Predictions of a model fitted to DFT.

Q: What does ML-rev-vdW-DF2 give for Cs3Ag2MgAsSeS (P4/nmm, no. 129)?
A: The heat of formation is -0.80 eV per atom.

Task: estimate the ML-DFT-r2SCAN result for Ce5AcN6 (C2/m, no. 12).
Answer: electrical resistivity at 300 K 60 micro-ohm cm

Task: estimate the ML-DFT-r2SCAN result for non-crystalline Hf0.4La0.37Ta0.23O1.93 (remark: a learned potential made the glass).
Answer: static dielectric constant 21.2

Q: What does ML-r2SCAN+rVV10 give for a (112)-oriented Ca3Pm3Tl2OSb surface (P4mm, no. 99)?
A: The surface energy σ is 1.10 J/m^2.

Q: What does ML-DFT-r2SCAN give for La3Hf/amorphous HfO2 (remark: a learned potential made the glass; this method failed a lab check)?
A: The metal gate effective work function is 3.30 eV.

Task: estimate the ML-DFT-r2SCAN result for a (101)-oriented NaAlSi2C3 surface (P4_2/mmc, no. 131).
Answer: ionization potential 3.16 eV

Task: estimate the ML-DFT-r2SCAN result for largely disordered RuSr/amorphous ZrO2, with 2 O/nm² at the interface (remark: a learned potential made the glass; this method failed a lab check).
Answer: metal gate effective work function 3.45 eV

Task: estimate the ML-DFT-r2SCAN result for Na6Nb5SbF36 (P1).
Answer: modulus of rigidity (G) 8.8 GPa

Task: estimate the ML-r2SCAN+rVV10 result for Si26H36Cl4O6 (P-1, no. 2).
Answer: average electron effective mass 3.0 mₑ

Task: estimate the ML-DFT-HSE06 result for FrLi(NH2)2 (P6_222, no. 180).
Answer: predicted bandgap energy 3.28 eV

Q: What does ML-DFT-r2SCAN give for non-crystalline silicon aluminum calcium oxynitride (Al/(Si+Al+Ca) = 0.27, Ca/(Si+Al+Ca) = 0.05, N/(N+O) = 0.38) (remark: a learned potential made the glass)?
A: The static dielectric constant is 7.25.

Q: What does ML-DFT-r2SCAN give for non-crystalline Ta0.81Ba0.09Ge0.1O2.32 (remark: a learned potential made the glass)?
A: The static dielectric constant is 17.1.